Properties predicted by machine learning for real and hypothetical materials:

glassy C:H (7 at.% H, mass density 3.367 g cm⁻³) by ML-r2SCAN+rVV10 (remark: a learned potential made the glass) => energy of formation ΔE<sub>f</sub> 0.6 eV per atom